formula & space group & functional & interband ε2 at 3 eV \\
\hline
Sr2ScSi2 & No. 127 & ML-r2SCAN & 10 \\
La2Ag4InBa3 & P-4m2 & ML-r2SCAN & 6.4 \\